# Surrogate-model predictions for materials that may not exist

Ru5Si3 (Pbam), (021) surface / ML-r²SCAN / surface energy: 2.29 J m-2
Y6V5 (Immm), (001) surface / ML-r2SCAN+rVV10 / surface energy: 1.06 J m-2
BeScAlTiO$_6$ (Pna2$_1$), (010)-oriented surface / ML-r2SCAN+rVV10 / surface energy: 1.58 J m-2
B$_5$C$_2$ (C2), (110)-oriented surface / ML-r²SCAN / surface energy: 3.16 J m-2
Ba$_7$AuBi$_2$O$_2$ (I4/mmm), (103)-oriented surface / ML-r2SCAN+rVV10 / surface energy: 0.56 J m-2
CsTiSe$_3$ (P$\bar{1}$), ($\bar{1}$11)-oriented surface / ML-r2SCAN+rVV10 / surface energy: 0.25 J m-2
Zn$_2$SnSiP$_4$ (I$\bar{4}$), (110)-oriented surface / ML-r2SCAN+rVV10 / surface energy: 1.07 J m-2
NaTcO$_4$ (I4$_1$/a), (101)-oriented surface / ML-r²SCAN / surface energy: 0.26 J m-2
MgHg$_2$Te$_3$ (Imm2), (013)-oriented surface / ML-r²SCAN / surface energy: 0.22 J m-2
Sn$_2$As$_2$S$_6$ (P2$_1$/c), (100)-oriented surface / ML-r2SCAN+rVV10 / surface energy: 0.21 J m-2
Y$_3$In (P6$_3$/mmc), (10$\bar{1}$0)-oriented surface / ML-r²SCAN / surface energy: 0.98 J m-2
MnPd12Co3 (I-43m), (110) surface / ML-r²SCAN / surface energy: 1.72 J m-2